Surrogate-model predictions

hexagonal InGaO3(11-20) with a tetragonal NbIr(100) overlayer
functional: estimated r2SCAN+rVV10
remark: this method failed a lab check: work of separation
work of separation per unit area: 2.87 J/m^2

cubic CoAl2O4(100) with a rhombohedral NaTmS2(10-14) overlayer
functional: estimated r2SCAN+rVV10
work of separation per unit area: 1.48 J/m^2

P-3m1 SiTe2(0001) on I4/m Nb5Se4(100)
functional: estimated r2SCAN+rVV10
work of separation per unit area: 0.37 J/m^2

orthorhombic ZrSi(001) with a TaN(11-20) [P-62m] overlayer
functional: estimated r2SCAN+rVV10
work of separation per unit area: 2.69 J/m^2

tetragonal CdSnAs2(110) with a SiO2(100) [I-42d] overlayer
functional: estimated r2SCAN+rVV10
work of separation per unit area: 1.42 J/m^2

P-3m1 Rb2PtC2(11-20) on Pnma BaI2(001)
functional: estimated r2SCAN+rVV10
work of separation per unit area: 0.86 J/m^2

tetragonal NbGa3(112) with a hexagonal MgB2(0001) overlayer
functional: estimated r2SCAN+rVV10
work of separation per unit area: 3.82 J/m^2

TiN(001) coating on Ti-terminated 211 MAX-structured Ti2SC(0001)
functional: estimated r2SCAN+rVV10
remark: this method has passed no lab check, and failed one on pairs that react
interface separation energy: 2.83 J/m^2

hexagonal MoTe2(0001) with a tetragonal Mo2N(001) overlayer
functional: estimated r2SCAN+rVV10
remark: this method failed a lab check: work of separation
work of separation per unit area: 1.2 J/m^2

tetragonal CoPt(001) with a tetragonal TiAl3(101) overlayer
functional: estimated r2SCAN+rVV10
work of separation per unit area: 4.37 J/m^2

orthorhombic BeO2H2(011) with an orthorhombic NiB(010) overlayer
functional: estimated r2SCAN+rVV10
remark: this method failed a lab check: work of separation
work of separation per unit area: 0.4 J/m^2

Pmmn Cu3Al(021) on P-6m2 WN(10-10)
functional: estimated r2SCAN+rVV10
work of separation per unit area: 1.59 J/m^2

orthorhombic CuTe(001) with a cubic ThN(111) overlayer
functional: estimated r2SCAN+rVV10
work of separation per unit area: 1.89 J/m^2

tetragonal CaGeN2(110) with a cubic YAg(110) overlayer
functional: estimated r2SCAN+rVV10
remark: this method failed a lab check: work of separation
work of separation per unit area: 2.07 J/m^2

hexagonal Ti(10-11) with a cubic AuZn(111) overlayer
functional: estimated r2SCAN+rVV10
work of separation per unit area: 3.64 J/m^2

tetragonal MoSi2(101) with a cubic TmAu(111) overlayer
functional: estimated r2SCAN+rVV10
work of separation per unit area: 3.1 J/m^2

Fm-3m PaAs(100) on P-4m2 AlGaAs2(100) [zincblende (110)]
functional: estimated r2SCAN+rVV10
remark: this method failed a lab check: work of separation
work of separation per unit area: 1.12 J/m^2

Fd-3m PrPt2(111) on R-3m GeSb2Te4(0001)
functional: estimated r2SCAN+rVV10
remark: this method failed a lab check: work of separation
work of separation per unit area: 1.86 J/m^2

Ce(111) coating on rock salt-structured ZrN(110)
functional: estimated r2SCAN+rVV10
remark: this method has passed no lab check, and failed one on pairs that react
interface separation energy: 3.3 J/m^2

tetragonal TiAl3(112) with a cubic Nb(100) overlayer
functional: estimated r2SCAN+rVV10
work of separation per unit area: 3.35 J/m^2

cubic ThTe(110) with a cubic Cu(100) overlayer
functional: estimated r2SCAN+rVV10
work of separation per unit area: 2.19 J/m^2

cubic GeTe(100) with a tetragonal AlInAs2(100) [zincblende (110)] overlayer
functional: estimated r2SCAN+rVV10
work of separation per unit area: 0.59 J/m^2

TaN(10-10) [P-6m2] with a tetragonal In(101) overlayer
functional: estimated r2SCAN+rVV10
work of separation per unit area: 1.08 J/m^2

tetragonal AgGaTe2(110) with a cubic TiW(110) [bcc (110)] overlayer
functional: estimated r2SCAN+rVV10
remark: this method failed a lab check: work of separation
work of separation per unit area: 2.27 J/m^2